CoPTe in Pca21 by ML-HSE06 -> predicted band gap 0.97 eV